Machine-learning estimates, not calculations

* BaPd(010) (Cmcm) on top of MoSi₂(001) (I4/mmm): ML-estimated r2SCAN+rVV10 work of separation 1.58 J/m2
* Cu₃NbS₄(100) (P4̄3m) on top of YN(100) (Fm3̄m): ML-estimated r2SCAN+rVV10 work of separation 1.15 J/m2
* ScGe(010) (Cmcm) on top of NaRhO₂(101̄4) (R3̄m): ML-estimated r2SCAN+rVV10 (remark: this method failed a lab check: work of separation) work of separation 2.32 J/m2
* Hf₂Si(211) (I4/mcm) on top of ZrRh₃(100) (Pm3̄m): ML-estimated r2SCAN+rVV10 work of separation 5.08 J/m2
* VRh₃(111) (Pm3̄m) on top of PtF₄(010) (Fdd2): ML-estimated r2SCAN+rVV10 (remark: this method failed a lab check: work of separation) work of separation 3.37 J/m2
* Pd(110) (Fm3̄m) on top of BiCuS₂(001) (Pnma): ML-estimated r2SCAN+rVV10 (remark: this method failed a lab check: work of separation) work of separation 1.98 J/m2
* P3121 IrGe4(0001) on P21/m TaSe3(10-1): ML-estimated r2SCAN+rVV10 work of separation 0.45 J/m2
* Re(101̄1) (P6₃/mmc) on top of B(101̄1) (R3̄m): ML-estimated r2SCAN+rVV10 (remark: this method failed a lab check: work of separation) work of separation 4.91 J/m2